Estimates for ideal, clean interfaces

Ba2PCl(10-14) (R-3m) covered by NbTe4(110) (P4/mcc); ML-predicted r2SCAN+rVV10 (remark: this method failed a lab check: work of separation); ideal work of separation: 0.63 J m-2
Pnma Ir3Si4(100) on P4/nmm SrHCl(001); ML-predicted r2SCAN+rVV10 (remark: this method failed a lab check: work of separation); ideal work of separation: 0.32 J m-2
WB2(0001) (P6_3/mmc) covered by FePt(101) (P4/mmm); ML-predicted r2SCAN+rVV10; ideal work of separation: 4.94 J m-2
Cu2GeSe3(010) (Cc) covered by Ir(110) (Fm-3m); ML-predicted r2SCAN+rVV10 (remark: this method failed a lab check: work of separation); ideal work of separation: 3.21 J m-2